Machine-learning estimates, not calculations

| Crystal | Method | Remark | Result |
|---|---|---|---|
| P63/mmc C(0001) on Pm-3m Ti3AlN(100) | ML-r²SCAN+rVV10 | - | work of interfacial separation 0.78 J/m^2 |
| LaRu2(100) covered by YCu5(10-10) | ML-r²SCAN+rVV10 | - | work of interfacial separation 2.87 J/m^2 |
| TiNb3O6(10-11) covered by InGaSb2(100) [zincblende (110)] | ML-r²SCAN+rVV10 | - | work of interfacial separation 0.53 J/m^2 |
| Cu(111)–Nb2C(01−12) (anti-CdI2 type) interface | ML-r²SCAN+rVV10 | this method has passed no lab check, and failed one on pairs that react | work of separation (WoS) 3.13 J/m^2 |
| ScTaO4(110) covered by CoPt(100) | ML-r²SCAN+rVV10 | this method failed a lab check: work of separation | work of interfacial separation 1.6 J/m^2 |
| Sr(0001) covered by Pt3Ge(101) | ML-r²SCAN+rVV10 | - | work of interfacial separation 2.79 J/m^2 |
| Co2B(211) covered by Al(100) | ML-r²SCAN+rVV10 | - | work of interfacial separation 4.02 J/m^2 |
| CoGa(110) covered by SrTl(100) | ML-r²SCAN+rVV10 | - | work of interfacial separation 2.06 J/m^2 |